Surrogate-model predictions for possibly hypothetical materials (not calculations).

formula	space group	functional	predicted band gap [eV]
FrMo2O4F5	C2/c	ML-HSE06+D3	4.9